Approximate values from a learned model for materials that may not exist:

When CsKZn6C4O14 (Pmc21) is calculated with ML-r²SCAN+rVV10, the atomisation energy per atom is 4.89 eV/atom.